Approximate values from a learned model for real and hypothetical materials.

crystal; theory; remark; result
LaScO3/BaTiO3 heterostructure (substrate: BiLuO3(001)); an ML model of a dielectric-dependent hybrid + spin-orbit coupling; this method failed a lab check; valence-band offset (LaScO3 minus BaTiO3) -0.4 eV
Ba0.5Pb0.5ZrO3/BaZr0.25Ti0.75O3 on Ba0.5Pb0.5SnO3(001); an ML model of a dielectric-dependent hybrid + spin-orbit coupling; this method failed a lab check; valence-band offset (Ba0.5Pb0.5ZrO3 minus BaZr0.25Ti0.75O3) 0.4 eV
β-Ga2O3/β-(Al0.75Ga0.25)2O3 heterostructure (substrate: β-Ga2O3(010)); an ML model of a dielectric-dependent hybrid + spin-orbit coupling; this method failed a lab check; valence-band offset (β-Ga2O3 minus β-Al1.5Ga0.5O3) 0.1 eV
SrZrO3/K0.5Na0.5Ta0.5Nb0.5O3 on KTaO3(001); an ML model of a dielectric-dependent hybrid + spin-orbit coupling; this method failed a lab check; valence-band offset (SrZrO3 minus K0.5Na0.5Ta0.5Nb0.5O3) -0.4 eV
PbZr0.25Ti0.75O3/SrZr0.5Hf0.5O3 on La0.5Bi0.5In0.5Lu0.5O3(001); an ML model of a dielectric-dependent hybrid + spin-orbit coupling; this method failed a lab check; valence-band offset (PbZr0.25Ti0.75O3 minus SrZr0.5Hf0.5O3) 1.3 eV
β-AlIn0.25Ga0.75O3/β-Ga2O3 heterostructure (substrate: β-Al0.25In0.25Ga1.5O3(010)); an ML model of a dielectric-dependent hybrid + spin-orbit coupling; this method failed a lab check; valence-band offset (β-AlIn0.25Ga0.75O3 minus β-Ga2O3) -0.1 eV
β-(Al0.375Ga0.625)2O3/β-(Al0.625Ga0.375)2O3 heterostructure (substrate: β-Al0.75In0.5Ga0.75O3(010)); an ML model of a dielectric-dependent hybrid + spin-orbit coupling; this method failed a lab check; valence-band offset (β-Al0.75Ga1.25O3 minus β-Al1.25Ga0.75O3) 0.1 eV
Ca0.5Pb0.5SnO3/NaSbO3 heterostructure (substrate: BaTi0.5Ge0.5O3(001)); an ML model of a dielectric-dependent hybrid + spin-orbit coupling; this method failed a lab check; valence-band offset (Ca0.5Pb0.5SnO3 minus NaSbO3) 1.5 eV